{"formula": "Ta2NbAg9S12", "sg": "P-3m1, trigonal", "xc": "ML-r2SCAN", "G-modulus [GPa]": 11.0}
{"formula": "LaInO3/Sr0.5Pb0.5SnO3 on PrScO3(001)", "xc": "an ML model of a dielectric-dependent hybrid+SOC", "remark": "this method failed a lab check", "valence-band edge of LaInO3 above that of Sr0.5Pb0.5SnO3 [eV]": -0.22}